Compound, Symmetry, System, Method, Result
tetragonal SrCu4BiP2(210) slab, P4/mmm, -, ML-RPBE, RPBE-calculated oxygen adsorption energy ΔE_O* 0.06 eV
Zr2CoPd, Amm2, (001) surface, ML-r2SCAN, r2SCAN-calculated adsorption energy E_ads for H2O -0.87 eV
triclinic CoIn5(GdO3)6(122) slab, P-1, -, ML-r2SCAN, ΔE_H* (r2SCAN) -1.35 eV
tetragonal Sc2RhGa5(001) slab, I4/mmm, -, ML-r2SCAN, r2SCAN-calculated adsorption energy E_ads for NH3 -0.89 eV
orthorhombic Rh5PdAl6(110) slab, Immm, -, ML-r2SCAN, r2SCAN-calculated adsorption energy E_ads for NH3 -1.00 eV
monoclinic La2NiPN(001) slab, P21/m, -, an ML model of the study of adsorption in HSE06+D4 (starting from r2SCAN's structures), energy of adsorption of OH from the D4-corrected HSE06 hybrid functional -1.74 eV
trigonal PrEu2O3(01-13) slab, P-3m1, -, "ML-BEEF-vdW, on RPBE's structures", adsorption energy ΔE_O calculated with the BEEF-vdW functional -1.50 eV
Sr3CuIr7, Im-3, (110) surface, ML-RPBE, RPBE-calculated nitrogen adsorption energy ΔE_N* -0.74 eV
DyRhZn, Pnma, (210) surface, ML-r2SCAN, ΔE_S* (r2SCAN) -2.26 eV
orthorhombic Y8Fe6Si6Ge3C(001) slab, Pmm2, -, ML-r2SCAN, ΔE_O* (r2SCAN) -1.79 eV
rhombohedral Fe4GaGe3(10-17) slab, R3, -, an ML model of the study of adsorption in HSE06 (starting from r2SCAN's structures), E_ads(N) from HSE06 -0.08 eV
Cu3As, I-43d, (100) surface, ML-RPBE, RPBE-calculated hydrogen adsorption energy ΔE_H* -0.17 eV
orthorhombic CaRh2B2(111) slab, Fddd, -, ML-RPBE, RPBE-calculated nitrogen adsorption energy ΔE_N* -0.56 eV
Sc3CoZn, Fmmm, (101) surface, ML-r2SCAN, r2SCAN-calculated adsorption energy E_ads for OH -2.64 eV
TiGe2, P6222, (11-21) surface, an ML model of the study of adsorption in HSE06 (starting from r2SCAN's structures), E_ads(S) from HSE06 -1.79 eV
cubic VCrMnGe(110) slab, F-43m, -, ML-RPBE, RPBE-calculated oxygen adsorption energy ΔE_O* -1.65 eV